Values estimated by a neural network for known or invented materials (not first-principles results)

With ML-r2SCAN, we obtain for the (211) facet of Au4CaYZn8 (space group No. 136) a surface energy of 1.03 J/m².
Calculations on the (101) facet of AlGeTc (space group No. 107) with ML-r2SCAN yield a surface energy of 2.17 J/m².
With ML-r²SCAN+rVV10, we obtain for the (11-1) facet of Al2S2Se2Zn (space group No. 5) a surface energy of 0.72 J/m².
With ML-r2SCAN, we obtain for the (311) facet of AlCo2Ni (space group No. 216) a surface energy of 2.47 J/m².